Machine-learning estimates, not calculations

Ir (111) in contact with W2C (101) / ML-estimated r2SCAN+rVV10 (remark: this method has passed no lab check, and failed one on pairs that react) / work of separation 4.71 J/m²
monoclinic CoGe (110)/fcc Au (100) interface / ML-estimated r2SCAN+rVV10 / work of separation 2.56 J/m²
rhombohedral In6WO12 (11-20)/triclinic CaGe2O5 (010) interface / ML-estimated r2SCAN+rVV10 / work of separation 0.81 J/m²
rhombohedral La4Ti3O12 (0001)/monoclinic BiVO4 (11-1) interface / ML-estimated r2SCAN+rVV10 / work of separation 0.9 J/m²
rhombohedral Ba2NF (10-14)/orthorhombic BaH2 (100) interface / ML-estimated r2SCAN+rVV10 / work of separation 0.7 J/m²
monoclinic Nb2Se (001)/orthorhombic FeSe2 (010) interface / ML-estimated r2SCAN+rVV10 (remark: this method failed a lab check: work of separation) / work of separation 0.82 J/m²
Pnma Cr3C(011) on Fm-3m GeTe(100) / ML-estimated r2SCAN+rVV10 (remark: this method failed a lab check: work of separation) / work of separation 3.03 J/m²
trigonal PtSe2 (0001)/trigonal CaIr2P2 (0001) interface / ML-estimated r2SCAN+rVV10 (remark: this method failed a lab check: work of separation) / work of separation 1.11 J/m²
Cu3Au-type PaIr3 (100)/hexagonal Dy (10-10) interface / ML-estimated r2SCAN+rVV10 / work of separation 4.72 J/m²
Pbcn FeAl3Si2(001) on Im-3m V(100) / ML-estimated r2SCAN+rVV10 / work of separation 4.45 J/m²
CoAl (110) in contact with MgB-ended MgB2 (10−14) / ML-estimated r2SCAN+rVV10 (remark: this method has passed no lab check, and failed one on pairs that react) / work of separation 2.6 J/m²
cubic TiN (100)/monoclinic ZnWO4 (010) interface / ML-estimated r2SCAN+rVV10 (remark: this method failed a lab check: work of separation) / work of separation 0.96 J/m²
Pnma ThS2(100) on Fm-3m KF(100) / ML-estimated r2SCAN+rVV10 / work of separation 0.23 J/m²
tetragonal NbTe4 (110)/orthorhombic Co2Si (100) interface / ML-estimated r2SCAN+rVV10 / work of separation 2.34 J/m²
hexagonal Ti5Si3 (10-11)/cubic K2Se (110) interface / ML-estimated r2SCAN+rVV10 (remark: this method failed a lab check: work of separation) / work of separation 1.11 J/m²
L12 ScRh3 (100)/bcc V (110) interface / ML-estimated r2SCAN+rVV10 / work of separation 6.01 J/m²
Fd-3m LaMg2(111) on P63/mmc MoS2(0001) / ML-estimated r2SCAN+rVV10 (remark: this method failed a lab check: work of separation) / work of separation 1.27 J/m²
ilmenite-type CaSnO3 (0001)/trigonal GeO2 (10-10) interface / ML-estimated r2SCAN+rVV10 / work of separation 1.53 J/m²
cubic NbC (100)/NaTl-type LiGa (111) interface / ML-estimated r2SCAN+rVV10 / work of separation 1.25 J/m²
cubic Co2MnGa (100)/cubic MnSe (100) interface / ML-estimated r2SCAN+rVV10 (remark: this method failed a lab check: work of separation) / work of separation 2.02 J/m²
Fm-3m NdTe(100) on I23 Bi12GeO20(100) / ML-estimated r2SCAN+rVV10 (remark: this method failed a lab check: work of separation) / work of separation 1.52 J/m²
TaN (11-20) (P-62m)/NaTl-type LiGa (100) interface / ML-estimated r2SCAN+rVV10 / work of separation 1.85 J/m²
C15 YNi2 (111)/β′-TaRu (110) interface / ML-estimated r2SCAN+rVV10 / work of separation 3.81 J/m²
tetragonal Hf3Ge (100)/monoclinic CoGe (110) interface / ML-estimated r2SCAN+rVV10 / work of separation 4.15 J/m²